# A fitted model's guesses (not calculations)

We ran ML-r2SCAN+rVV10 with HSE06 band edges on monoclinic HfO₂(10-1) contacted by orthorhombic CoB(110) (remark: this method failed a lab check) and found that its E_c − E_F at the interface is 2.18 eV. We ran an ML model of the study of adsorption in HSE06+D4 (starting from r2SCAN's structures) on an orthorhombic AlIn₂Pd₆Pt(131) slab [C222] and found that its ΔE_O* (HSE06+D4) is 0.40 eV.